These notes report only estimates from a machine-learned model of what the named methods would give, not calculations or measurements. Some random noise has been added.

Result for interstitial Mn at the interface of HfGe on Si(111) (remark: an idealized interface), estimated r2SCAN level, interfacial segregation energy (energy at the preferred interface site, taking the semiconductor interior as zero): about -2.82 eV.
In estimated r2SCAN, the bulk-to-interface segregation energy associated with the amorphous Zr0.9Y0.1O1.95/Si(001) interface with one Hf atom in an interstitial position (remark: an idealized interface; a learned potential made the glass) is -1.9 eV.
For the segregation energy (best interface site versus semiconductor bulk, negative values favour pile-up) of the Sc/Si(001) heterointerface hosting one Ag atom in an interstitial position (remark: an idealized interface), estimated r2SCAN yields about -2.66 eV.
With exchange and correlation described by estimated r2SCAN, the bulk-to-interface segregation energy for Se substituting for Si at the junction of Y and Si(111) (remark: an idealized interface) is -5.1 eV.
Method: estimated r2SCAN; property: segregation energy per dopant atom; structure: a substitutional S atom at the Si(110) face beneath a layer of CaSi (remark: an idealized interface); value: -2.6 eV.
Density functional theory with estimated r2SCAN puts the interface segregation energy (lowest-energy interface site minus semiconductor bulk site) for an interface between Ca5Ge3 and Si(001) containing an extra W atom between lattice sites (remark: an idealized interface) at -1.4 eV.
Question: For the H_i defect at the interface of NiAs2 on Si(001) (remark: an idealized interface), what is the segregation energy per dopant atom in estimated r2SCAN? Answer: -1.0 eV.
Result for a substitutional Be atom where ScGa2 meets SiGe(001) (remark: an idealized interface), estimated r2SCAN level, energy of segregation (dopant at the optimal interface site minus dopant in the semiconductor): -1.1 eV.
System: NbB on Si(111) with the As_Si substitutional defect at the interface (remark: an idealized interface); functional: estimated r2SCAN; segregation energy: -0.66 eV.
The estimated r2SCAN interface segregation energy (lowest-energy interface site minus semiconductor bulk site) for one Mn atom in an interstitial position at the Si(111) face beneath a layer of V3Sn (relaxed from COD 1540204) (remark: an idealized interface) is about -2.0 eV.
Q: What is the estimated r2SCAN best-site segregation energy (interface minus semiconductor interior) for an interface between Ru (hcp) and Ge(001) containing O at an interstitial site (remark: an idealized interface)? A: -0.93 eV.
In the estimated r2SCAN description of the Pd5B2/Ge(001) interface with a single Na interstitial (remark: an idealized interface), the segregation energy is -1.9 eV.
[estimated r2SCAN] The dopant segregation energy for the Ni/Si(001) interface with interstitial Na (remark: an idealized interface) is -2.5 eV.
Here the segregation energy (negative when the best interface site is more stable than a site inside the semiconductor) for an interface between Ir and Si(111) containing interstitial Fe (remark: an idealized interface) is given by estimated r2SCAN as -1.58 eV.
The entry for an interface between PdSn3 and Si(001) containing the Na_i defect (remark: an idealized interface) records the estimated r2SCAN dopant segregation energy (best interface site relative to the semiconductor interior, negative if the interface is preferred) as -2.0 eV.
Density functional theory with estimated r2SCAN puts the bulk-to-interface segregation energy for the P-on-Si substitution at the interface of Si(111) with an overlayer of PdGa (remark: an idealized interface) at -0.7 eV.
The estimated r2SCAN prediction for the segregation energy (negative when the best interface site is more stable than a site inside the semiconductor) of substitutional Zn at the interface that Si(111) forms with NiGe (MnP type) (remark: an idealized interface) is -1.53 eV.
What does estimated r2SCAN give for the segregation energy (best interface site versus semiconductor bulk, negative values favour pile-up) of one Ag atom in an interstitial position at the interface between NbGe2 (CrSi2 type) and SiGe(110) (remark: an idealized interface)? -2.0 eV.
